Estimated by a model fitted to DFT

Crystal & Space group & System & Theory & Remark & Result \\
\hline
monoclinic HfO2 & - & complex of Cd at a site normally held by Hf and Ba substituting for Hf at nearest-neighbour separation & ML-predicted HSE06 & - & stabilization energy of the pair in Ba_Hf(-2) + Cd_Hf(-2) → Ba_Hf–Cd_Hf(-4) -0.46 eV \\
β-Ga2O3 & - & Ge on Ga's site next to Sb on Ga's site & surrogate HSE06 & - & reaction energy gain for Ge_Ga(+1) + Sb_Ga(0) → Ge_Ga–Sb_Ga(+1) 0.06 eV \\
4H-SiC & P63mc & first-neighbour pair formed by one Au atom in place of a host Si atom and the Al-on-Si substitution & ML-HSE06 & shallow levels aren't counted & ε(0/-1) referenced to the valence band edge 0.55 eV \\
wurtzite AlN & - & Nb at a site normally held by Al and a single Zn atom replacing Al side by side & ML-HSE06 & shallow levels aren't counted & transition level below conduction band (+1/0) 2.09 eV \\
LiTaO3 & - & +2 state of the interstitial Be atom, rhombohedral & ML-estimated r2SCAN & - & diffusion barrier 0.95 eV \\
α-quartz SiO2 & - & complex of Ca at a Si site and an extra, interstitial F atom & surrogate HSE06 & - & binding energy (attraction positive) for Ca_Si(0) + F_i(-1) → Ca_Si–F_i(-1) 1.8 eV \\
monoclinic ZrO2 & - & nearest-neighbor pair of a hydrogen atom at an interstitial site and rhenium at a zirconium site & ML-HSE06 & - & binding energy (positive if they attract) (Re_Zr(-1) + H_i(-1) → Re_Zr–H_i(-2)) 0.34 eV \\
bixbyite In2O3 & - & Sc on In's site next to interstitial Ni & surrogate HSE06 & - & stabilization energy of the pair in Sc_In(0) + Ni_i(0) → Sc_In–Ni_i(0) 0.21 eV \\